Machine-learning estimates, not calculations

Ga2O3, diffusing B interstitials with charge +1, β-phase by ML-r2SCAN → rate-limiting migration barrier 1.27 eV